Machine-learning estimates, not calculations

[ML-estimated r2SCAN+rVV10] cubic KHgF₃ (110) covered by cubic Ni₃Ge (110) (remark: this method failed a lab check: work of separation): work of separation per unit area = 2.29 J m-2
[ML-estimated r2SCAN+rVV10] cubic magnesium sulfide (100) covered by orthorhombic hafnium monosilicide (210) (remark: this method failed a lab check: work of separation): work of separation per unit area = 1 J m-2
[ML-estimated r2SCAN+rVV10] rock salt-type potassium chloride (001) with an aluminum (111) overlayer (remark: this method failed a lab check: a work of adhesion's change between two substrates): interface separation energy = 0.28 J m-2
[ML-estimated r2SCAN+rVV10] P21/m ZrTe3(10-1) on Pm-3m Rb3AuO(110) (remark: this method failed a lab check: work of separation): work of separation per unit area = 0.7 J m-2